Estimates, from a fitted model

Columns: ML-estimated average atomic volume [Å³]; ML-estimated bulk modulus K [GPa]; ML-estimated total thermal conductivity [W/(cm K)]
Co3Sn1.9Si0.1S2: 15.48 108 0.023
Al2Ba2CuF14Mg: 12.62 59 0.018
Cu2MnNa2Te4: 25.6 28.8 0.010
H12MgO14Te2Tl2 (#14): 10.86 31.7 0.010
MnNb2Te6: 26.7 36.9 0.022
Co2NiO7Si2 (#113): 10.84 132 0.033
Al5Yb3: 21.2 71 0.21
Cd2Cs2O12W3: 17.91 38.5 0.012
Cd2O9S3: 13.62 37.1 0.022
Rb3.6K0.4Ni6S5: 22.3 33.9 0.043
YO0.644S0.056H1.6 (#225): 11.55 87 0.034
I6SeTl2: 38.1 16.9 0.0043
ClCrErO6Te2: 15.88 50.1 0.015
SmLa3Ca4O10: 15.53 110 0.014
Zn7GeN6: 11.54 154 0.067
F4Ga3S6Zn4: 17.35 61 0.025